Surrogate-model predictions for materials that may not exist (not calculations).

Compound	Symmetry	Functional	Remark	Estimated band gap [eV]
monoclinic Au1 Cs1 P1 Rb1	P2_1/m	ML-HSE06	-	1.4
monoclinic ordered SeGe0.5Si0.5	Pc	ML-HSE06	-	1.3
Ca4TaInAs2O13	C2/c	ML-HSE06	-	4.6
tetragonal Ge1 In1 Rb1 Se4	I-4	ML-HSE06	-	2.8
monoclinic strontium tungsten oxide	P2/c	ML-HSE06	-	5.2
tetragonal Ga4 Ge3 O13 Sr1	I4/mcm	ML-HSE06	-	4.6
MgGa2CS2	P4/nmm	ML-DD-RSH-CAM	-	1.9
tetragonal ordered K2.5Na2.5Fe2Ru3O20	P-42m	ML-HSE06	-	1.1
KSr2Y3Pu2F20	R3m	ML-HSE06	-	3.4
C14H12N2O3S	P-1	ML-HSE06	-	3.3
monoclinic Ag1 O5 V1 Zr1	C2/c	ML-HSE06 with spin-orbit coupling	-	3.2
monoclinic Hf1 Mg1 Mo3 O12	C2	ML-HSE06	-	4.7
Sr9Zr2Bi3O18	P-42m	ML-HSE06	-	0.0
orthorhombic Ca1 Mn1 S4 Si1	Pca2_1	ML-HSE06	-	3.5
rhombohedral chromium silicon tritelluride	R-3	ML-GW (G₀W₀@r2SCAN)	-	1.1
monoclinic ordered Nd9InBi2Sb3.5As4.5	C2/m	ML-HSE06	4f levels left out	0.0